Estimated by a model fitted to DFT

With surrogate r2SCAN+rVV10, we obtain for Pm3̄m TbZn(100)/F4̄3m BAs(110) (remark: this method failed a lab check: work of separation) a work of separation of 2.8 J/m².

Calculations on P6₃/mmc InSe(0001)/Fddd RuAl₂(001) with surrogate r2SCAN+rVV10 yield a work of separation of 0.6 J/m².

Calculations on Be(0001) on a ReO₃(110) substrate with surrogate r2SCAN+rVV10 (remark: this method has passed no lab check, and failed one on pairs that react) yield a work of separation of 2 J/m².

Calculations on P-3m1 Zr5Te6(10-11) on Cmcm TlI(010) with surrogate r2SCAN+rVV10 (remark: this method failed a lab check: work of separation) yield a work of separation of 0.3 J/m².

With surrogate r2SCAN+rVV10, we obtain for C2/m Pt3Si(11-1) on P63/mmc Re(0001) a work of separation of 4.7 J/m².

Calculations on Pnma CsPbBr₃(010)/F4̄3m TiNiSn(110) with surrogate r2SCAN+rVV10 yield a work of separation of 1.1 J/m².

Calculations on Pm3̄m YbIn(110)/Fm3̄m CaO(100) with surrogate r2SCAN+rVV10 (remark: this method failed a lab check: work of separation) yield a work of separation of 0.8 J/m².

With surrogate r2SCAN+rVV10, we obtain for P6₃/mmc Ti₃SiC₂(0001)/Pnma ZrPtGe(001) a work of separation of 4.4 J/m².